compound, symmetry, functional, result
GdGa3O6, P-1, ML-DFT (r2SCAN), IR intensity summed over all modes 6891 km/mol
Cu₂TiAl, No. 194, ML-DFT (r2SCAN), volume-normalized absorption cross section of a small nanosphere in water (400–700 nm) 13.3 μm²/μm³
SrMg₃Zn₆Co₂, No. 191, ML-DFT (r2SCAN), λ × ρ_0 23.5 ×10⁻¹⁶ Ω m²
LaPt2SnGa, I4/mcm, ML-DFT (r2SCAN), spectral width of the hyperbolic regime 0.000 eV
La₅Ge₃N, No. 130, ML-DFT (r2SCAN), imaginary part of the interband dielectric function at 2 eV 15.1
Nb₅C₄, No. 62, ML-DFT (r2SCAN), single-crystal elastic constant C12 156 GPa
HoIrAl, No. 62, ML-DFT (r2SCAN), single-crystal elastic constant C66 42.9 GPa
"Zn₀.₀₆₂₅Mg₀.₉₃₇₅S₀.₀₆₂₅Se₀.₉₃₇₅–In₀.₁₈₇₅Al₀.₂₅Ga₀.₅₆₂₅As₀.₄₃₇₅P₀.₅₆₂₅ heterointerface, pseudomorphic on GaAs₀.₆₂₅Sb₀.₃₇₅(001)", -, ML-HSE06+SOC, predicted bandgap of Zn₀.₀₆₂₅Mg₀.₉₃₇₅S₀.₀₆₂₅Se₀.₉₃₇₅ 3.42 eV
Y6Pt6In, Immm, ML-DFT (r2SCAN), ρλ product along the best axis 14.7 ×10⁻¹⁶ Ω m²
Ag₂MgSnSe₄, No. 82, ML-DFT (r2SCAN), effective hole mass parallel to the ab plane 0.99 m₀
NaSr2LiCo2Bi4O4, C2/m, ML-r2SCAN+U, spin polarization at the Fermi level 8 %
Li₂BiAlSe₄, No. 6, ML-DFT (r2SCAN), largest electromechanical coupling k_t² 3.63 %